Surrogate-model predictions

Formula  Functional  Remark  Work of separation [J/m²]
Pm-3m SrMg(100)/Fddd TiGe$_2$(010) stack  ML-r2SCAN+rVV10  -  2.1
R-3m PtCoO$_2$(0001)/Fd-3m Bi$_2$Ru$_2$O$_7$(111) stack  ML-r2SCAN+rVV10  -  3.59
Zr(0001)/YSi(111)  ML-r2SCAN+rVV10  this method has passed no lab check, and failed one on pairs that react  2.71
Ag(001)/baddeleyite-type ZrO$_2$(001)  ML-r2SCAN+rVV10  this method failed a lab check: a work of adhesion's change between two substrates  0.8